Machine-learning estimates for materials that may not exist

At the ML-r2SCAN+rVV10 with HSE06 band edges level, the CuZn (110)–zinc fluoride (110) interface shows an electron injection barrier of 1.33 eV.

According to ML-r2SCAN+rVV10 with HSE06 band edges, the ruthenium aluminide (110)–YLF (112) interface has an electron injection barrier of 4.00 eV.

According to ML-r2SCAN+rVV10 with HSE06 band edges, the iron (110)–magnesium aluminate (001) interface has an electron injection barrier of 3.01 eV.

According to ML-r2SCAN+rVV10 with HSE06 band edges, the tungsten (110)–corundum-type indium oxide (0001) interface has an electron injection barrier of -0.72 eV.

At the ML-r2SCAN+rVV10 with HSE06 band edges level, the copper (001)–zinc tungstate (010) interface shows an electron injection barrier of 0.53 eV.

According to ML-r2SCAN+rVV10 with HSE06 band edges, the thallium (0001)–Sr-terminated strontium hafnate (101) interface has an electron injection barrier of 2.74 eV.

At the ML-r2SCAN+rVV10 with HSE06 band edges level, the AgMg (110)–rutile-type titanium dioxide (100) interface shows an electron injection barrier of 0.32 eV.

At the ML-r2SCAN+rVV10 with HSE06 band edges level, the magnesium (0001)–vanadium pentoxide (001) interface shows an electron injection barrier of 0.37 eV.

At the ML-r2SCAN+rVV10 with HSE06 band edges level, La(001) on SrO-ended SrTiO3(001) (cubic perovskite structure) shows an electron injection barrier of -0.01 eV.

According to ML-r2SCAN+rVV10 with HSE06 band edges, the rhodium (001)–magnesium aluminate (001) interface has an electron injection barrier of 3.58 eV.

According to ML-r2SCAN+rVV10 with HSE06 band edges, Mo(110) on NaTaO3(010) (orthorhombic perovskite structure) has an electron injection barrier of 0.13 eV.

According to ML-r2SCAN+rVV10 with HSE06 band edges, the aluminum (001)–quartz-type germanium dioxide (0001) interface has an electron injection barrier of 0.34 eV.

According to ML-r2SCAN+rVV10 with HSE06 band edges, the Cu3Au (111)–YLF (101) interface has an electron injection barrier of 4.41 eV.

At the ML-r2SCAN+rVV10 with HSE06 band edges level, the bismuth (0001)–baddeleyite-type zirconia (−111) interface shows an electron injection barrier of 1.51 eV.

At the ML-r2SCAN+rVV10 with HSE06 band edges level, the silver (111)–strontium fluoride (110) interface shows an electron injection barrier of 4.34 eV.

At the ML-r2SCAN+rVV10 with HSE06 band edges level, Ga(010) on ZnGa2O4(001) (spinel structure) shows an electron injection barrier of 0.70 eV.

According to ML-r2SCAN+rVV10 with HSE06 band edges, the strontium (111)–magnesium silicon nitride (010) interface has an electron injection barrier of 2.48 eV.

According to ML-r2SCAN+rVV10 with HSE06 band edges, Hf(0001) on HfGeO4(001) (scheelite structure) has an electron injection barrier of 1.66 eV.

According to ML-r2SCAN+rVV10 with HSE06 band edges, CuPd(110) on KBr(001) (rock salt structure) has an electron injection barrier of 2.36 eV.

According to ML-r2SCAN+rVV10 with HSE06 band edges, the rhodium (001)–scandium nitride (001) interface has an electron injection barrier of 0.12 eV.

According to ML-r2SCAN+rVV10 with HSE06 band edges, the molybdenum (110)–strontium molybdate (112) interface has an electron injection barrier of 0.79 eV.

According to ML-r2SCAN+rVV10 with HSE06 band edges, the rhodium (001)–magnesium fluoride (100) interface has an electron injection barrier of 3.22 eV.

According to ML-r2SCAN+rVV10 with HSE06 band edges, the ruthenium (0001)–rutile-type silica (110) interface has an electron injection barrier of 3.80 eV.

According to ML-r2SCAN+rVV10 with HSE06 band edges, the cobalt (0001)–Sr-terminated strontium zirconate (010) interface has an electron injection barrier of 1.76 eV.